Predictions of a model fitted to DFT for known or invented materials (not simulated directly).

1. Mg2HgSnS4(010) slab (space group Pmn2_1), from the bulk band edges: ML-r2SCAN VBM depth below vacuum 5.83 eV
2. BaBi2V2O9(100) slab (space group I4/mmm), from the bulk band edges: ML-HSE06 VBM depth below vacuum 7.69 eV
3. Ca5BeS6(10-1) slab (space group C2/m), from the bulk band edges: ML-r2SCAN VBM depth below vacuum 5.02 eV
4. indium monosulfide(110) slab (space group I4/mmm), from the bulk band edges: ML-r2SCAN VBM depth below vacuum 4.69 eV
5. AgBiP2S6(01-1) slab (space group P-1), from the bulk band edges: ML-r²SCAN+rVV10 VBM depth below vacuum 5.99 eV
6. CsLi2NdAs2 (space group P-3m1), (10-11) surface, from the bulk band edges: ML-HSE06 (remark: 4f levels left out) VBM depth below vacuum 2.95 eV
7. BaPb2O3(111) slab (space group C2/c), from the bulk band edges: ML-HSE06 VBM depth below vacuum 4.55 eV
8. LaPaS4(0001) slab (space group R-3m), from the bulk band edges: ML-HSE06 VBM depth below vacuum 6.78 eV
9. BeSnSb2 (space group I-42d), (110) surface, from the bulk band edges: ML-r²SCAN+rVV10 VBM depth below vacuum 4.70 eV
10. Na3NbO4 (space group I-43m), (110) surface, from the bulk band edges: ML-HSE06 VBM depth below vacuum 5.86 eV
11. Sr3AsN(100) slab (space group Pnma), from the bulk band edges: ML-r2SCAN VBM depth below vacuum 1.83 eV
12. rubidium antimonide(0001) slab (space group P6_3/mmc), from the bulk band edges: ML-HSE06 VBM depth below vacuum 2.22 eV